Estimated by a model fitted to DFT

With surrogate HSE06, we obtain for a boron–copper defect pair (B_Si–Cu_i) in 4H-silicon carbide (No. 186) a binding energy (positive if they attract) (B_Si(-1) + Cu_i(+1) → B_Si–Cu_i(0)) of 1.47 eV. Calculations on a rhenium–tantalum defect pair (Re_Hf–Ta_Hf) in polar orthorhombic hafnium oxide (No. 29) with surrogate HSE06 yield a binding energy (positive if they attract) (between neutral defects) of 0.48 eV. With surrogate HSE06, we obtain for a carbon–oxygen defect pair (C_Si–O_Si) in silicon (Si) a binding energy (positive if they attract) (Fermi level at the valence band's top) of 0.76 eV. Calculations on an aluminum divacancy (V_Al–V_Al) in alpha-alumina with ML-HSE06 yield a binding energy (positive if they attract) (Fermi level at the conduction band's bottom) of -2.18 eV.